# Properties predicted by machine learning (not first-principles results)

largely disordered RhV/HfO2 interface by ML-DFT-r2SCAN (remark: a learned potential made the glass) → unrelaxed work of separation 3.4 J/m²
crystalline Nb3Ta/ZrO2 interface, with 4.5 interfacial O atoms per nm² by ML-DFT-r2SCAN (remark: a learned potential made the glass) → unrelaxed work of separation 3.2 J/m²
Y3Zr on amorphous Al2O3 with 4.5 O/nm² between them by ML-DFT-r2SCAN (remark: a learned potential made the glass) → unrelaxed work of separation 3.4 J/m²
Tc3Ru/HfO2 interface, with 4.5 interfacial O atoms per nm² by ML-DFT-r2SCAN (remark: a learned potential made the glass) → unrelaxed work of separation 2.6 J/m²
AlLu/HfO2 interface by ML-DFT-r2SCAN (remark: a learned potential made the glass) → unrelaxed work of separation 3.3 J/m²
crystalline Rh3MoN4 on amorphous ZrO2 by ML-DFT-r2SCAN (remark: a learned potential made the glass) → unrelaxed work of separation 2.0 J/m²
crystalline Cu3Al/ZrO2 interface by ML-DFT-r2SCAN (remark: a learned potential made the glass) → unrelaxed work of separation 1.5 J/m²
Zr3Ti on amorphous SiO2 by ML-DFT-r2SCAN (remark: a learned potential made the glass) → unrelaxed work of separation 3.3 J/m²
AlMg/SiO2 interface by ML-DFT-r2SCAN (remark: a learned potential made the glass) → unrelaxed work of separation 1.0 J/m²
NbTl/Al2O3 interface by ML-DFT-r2SCAN (remark: a learned potential made the glass) → unrelaxed work of separation 0.4 J/m²
crystalline Zr3OsC4/HfSiO4 interface, with 4.5 interfacial O atoms per nm² by ML-DFT-r2SCAN (remark: a learned potential made the glass) → unrelaxed work of separation 2.0 J/m²
crystalline Cu3TiN4/ZrO2 interface by ML-DFT-r2SCAN (remark: a learned potential made the glass) → unrelaxed work of separation 2.0 J/m²